1. Li2MnSiSb4Se10 (#44): ML-r2SCAN size of hydrostatic d 6.63 pC/N
2. LaHo3Sc4O12 (#6): ML-r2SCAN size of hydrostatic d 0.90 pC/N
3. Ca2ZnCrN4 (#121): ML-r2SCAN size of hydrostatic d 0.23 pC/N
4. Al5N3S3 (#25): ML-r2SCAN size of hydrostatic d 0.50 pC/N